Values estimated by a neural network for possibly hypothetical materials.

When MgIrGa₅ [#20] is calculated with ML-DFT-r2SCAN, the minimum plasma frequency is 3.38 eV.
When La₂ScMg [#139] is calculated with ML-DFT-r2SCAN, the stiffness coefficient c12 is 21 GPa.
We ran ML-r2SCAN+rVV10 on CdSn(H₂PO₂)₆ [#14] and found that its ω_LO,max at Γ is 2707 1/cm.
When TlEuS2 [P63/mmc] is calculated with ML-r2SCAN+rVV10, the Debye temperature is 193 K.
We ran ML-r2SCAN+rVV10 on K₅Na₃In₄Ge₃Br₁₈ [#4] and found that its vibrational free energy F_vib at T = 298 K is -73 meV atom⁻¹.
We ran ML-DFT-r2SCAN on KPt2 [I4/mmm] and found that its R(450 nm) is 53.8 %.
When Ca₂Au₃Sb [#69] is calculated with ML-DFT-r2SCAN, the minimum plasma frequency is 1.57 eV.
When TiMgCa [#189] is calculated with ML-DFT-r2SCAN, the imaginary part of the dielectric constant at a wavelength of 633 nm is 17.0.